Formula & Space group & System & Method & Remark & Result \\
\hline
walstromite (BaCa₂Si₃O₉) & - & iodine-for-oxygen substitution (I_O), growth conditions giving the lowest defect formation energy & ML-r2SCAN with HSE06 band edges & further charges may be stable & midgap formation energy 2.44 eV \\
rhombohedral AgBiS₂ & R3̄m & missing bismuth atom (V_Bi), growth conditions giving the lowest defect formation energy & ML-r2SCAN+rVV10 with HSE06 band edges & further charges may be stable & midgap formation energy 0.44 eV \\
cubic Lu₂CdO₄ & Fd3̄m & interstitial lutetium (Luᵢ), growth conditions giving the lowest defect formation energy & ML-r2SCAN with HSE06 band edges & further charges may be stable & midgap formation energy 2.14 eV \\
tetragonal ordered Mg₀.₅Zn₀.₅Cl₂ & I4₁cd & hydrogen at an interstitial site (Hᵢ) & an ML model of the study of a defect (r2SCAN+rVV10, against HSE06's band edges) & further charges may be stable & formation energy of the defect with the Fermi level at mid-gap, under growth conditions that favour it 1.85 eV \\
rhombohedral Ca₄MgSe₅ & R3̄m & selenium antisite on the calcium site (Se_Ca) & an ML model of the study of a defect (r2SCAN+rVV10, against HSE06's band edges) & further charges may be stable & formation energy of the defect with the Fermi level at mid-gap, under growth conditions that favour it 1.68 eV \\
Tm2S3 & P21/m & Ga on Tm's site & an ML model of the study of a defect (r2SCAN, against HSE06's band edges, with one trapped carrier's self-interaction removed) & further charges may be stable & formation energy of the defect with the Fermi level at mid-gap, under growth conditions that favour it 1.07 eV \\
trigonal CaSr₂O₃ & P3̄m1 & interstitial calcium (Caᵢ), growth conditions giving the lowest defect formation energy & ML-r2SCAN with HSE06 band edges & further charges may be stable & midgap formation energy 2.20 eV \\
tetragonal AgLi₂SbS₄ & I4̄2m & missing antimony atom (V_Sb), growth conditions giving the lowest defect formation energy & ML-r2SCAN with HSE06 band edges & further charges may be stable & midgap formation energy 2.34 eV \\